# Values estimated by a neural network for materials that may not exist

In$_{0.1875}$Al$_{0.75}$Ga$_{0.0625}$As/Mg$_{0.125}$Zn$_{0.875}$S interface, coherently strained to (001)-oriented InP by ML-HSE06+SOC (remark: this method failed a lab check) => valence band step from Zn$_{0.875}$Mg$_{0.125}$S to In$_{0.1875}$Al$_{0.75}$Ga$_{0.0625}$As 0.95 eV